compound	symmetry	theory	stiffness matrix element C11 [GPa]
SrNi2Cu3	P6/mmm	ML-r2SCAN	160